Estimated by a model fitted to DFT

| Crystal | Functional | Remark | Work of separation [J/m²] |
|---|---|---|---|
| tetragonal WB (001)/cubic FeSi (100) stack | ML-predicted r2SCAN+rVV10 | this method failed a lab check: work of separation | 4.5 |
| inverse perovskite Ti3InN (110)/cubic Mg2Sn (110) stack | ML-predicted r2SCAN+rVV10 | this method failed a lab check: work of separation | 2.3 |
| Os (0001) in contact with TaB (101) | ML-predicted r2SCAN+rVV10 | this method has passed no lab check, and failed one on pairs that react | 5.2 |
| tetragonal TiAl3 (001)/orthorhombic Ti6Ge5 (010) stack | ML-predicted r2SCAN+rVV10 | - | 3.4 |
| P42/mnm V8N(100) on I4/mmm Y2BiO2(103) | ML-predicted r2SCAN+rVV10 | - | 2.6 |
| hexagonal close-packed Os (0001)/tetragonal AgAlSe2 (101) stack | ML-predicted r2SCAN+rVV10 | this method failed a lab check: work of separation | 1.8 |
| Ag (001) in contact with C54-type TiSi2 (111) | ML-predicted r2SCAN+rVV10 | this method has passed no lab check, and failed one on pairs that react | 1.8 |
| tetragonal Zr3Si (100)/cubic Ir (100) stack | ML-predicted r2SCAN+rVV10 | - | 5.7 |
| Im-3m Li(100) on Pm-3m HfRu(110) | ML-predicted r2SCAN+rVV10 | - | 2.1 |
| Ce(001) on RuB2(210) (ruthenium diboride structure) | ML-predicted r2SCAN+rVV10 | this method has passed no lab check, and failed one on pairs that react | 3.8 |
| cubic NbN (100)/cubic Fe (100) stack | ML-predicted r2SCAN+rVV10 | - | 2.8 |
| RuAl(110) on Pd-ended PdCoO2(0001) (delafossite structure) | ML-predicted r2SCAN+rVV10 | this method has passed no lab check, and failed one on pairs that react | 4.9 |
| P4/nmm BaHI(001) on Immm Rb2PtS2(011) | ML-predicted r2SCAN+rVV10 | - | 0.2 |
| P63/mmc V2GaC(10-10) on Pm-3m YPt3(110) | ML-predicted r2SCAN+rVV10 | - | 3.2 |
| P63/mmc Ho(0001) on P4/nmm TaMoN(001) | ML-predicted r2SCAN+rVV10 | - | 2.6 |
| orthorhombic MgGeN2 (010)/kesterite-type Cu2ZnSnS4 (001) stack | ML-predicted r2SCAN+rVV10 | - | 1.4 |
| Fm-3m Pt(100) on Cmcm ScSi(001) | ML-predicted r2SCAN+rVV10 | - | 4.9 |
| CrSi2-type NbGe2 (10-11)/face-centered cubic Pd (111) stack | ML-predicted r2SCAN+rVV10 | - | 3.8 |
| tetragonal Pt3Ge (211)/hexagonal Ta2GaC (0001) stack | ML-predicted r2SCAN+rVV10 | - | 5.2 |
| Pm-3m TiRu(110) on P6/mmm NdGa2(0001) | ML-predicted r2SCAN+rVV10 | - | 3.3 |
| cubic Ir (110)/cubic GaP (111)A stack | ML-predicted r2SCAN+rVV10 | this method failed a lab check: work of separation | 3.3 |
| Pm-3m TmIn3(111) on R-3m RbLaO2(0001) | ML-predicted r2SCAN+rVV10 | this method failed a lab check: work of separation | 0.3 |
| hexagonal SrAg5 (10-10)/orthorhombic GeS (100) stack | ML-predicted r2SCAN+rVV10 | this method failed a lab check: work of separation | 1 |
| Pm-3m TiRu(110) on R-3m RbLaO2(10-14) | ML-predicted r2SCAN+rVV10 | this method failed a lab check: work of separation | 1.1 |
| cubic La (100)/tetragonal PrOCl (001) stack | ML-predicted r2SCAN+rVV10 | this method failed a lab check: work of separation | 0.7 |
| hexagonal SrAg5 (10-10)/chalcopyrite CuBS2 (101) stack | ML-predicted r2SCAN+rVV10 | this method failed a lab check: work of separation | 1.7 |
| cubic TiRu (110)/vacancy-ordered double perovskite Cs2ZrCl6 (110) stack | ML-predicted r2SCAN+rVV10 | this method failed a lab check: work of separation | 0.5 |
| rhombohedral RbNdO2 (0001)/rhombohedral Bi2Te2S (0001) stack | ML-predicted r2SCAN+rVV10 | - | 0.4 |
| Pnma Ca2Si(011) on F-43m ZrCoBi(110) | ML-predicted r2SCAN+rVV10 | - | 1.5 |
| monoclinic Nb2Se (001)/hexagonal GaS (0001) stack | ML-predicted r2SCAN+rVV10 | this method failed a lab check: work of separation | 0.4 |
| hexagonal Ti (10-10)/cubic C (111) stack | ML-predicted r2SCAN+rVV10 | this method failed a lab check: work of separation | 5.9 |
| Pd(001) on CaTiO3(001) (orthorhombic perovskite structure) | ML-predicted r2SCAN+rVV10 | this method failed a lab check: a work of adhesion's change between two substrates | 1.2 |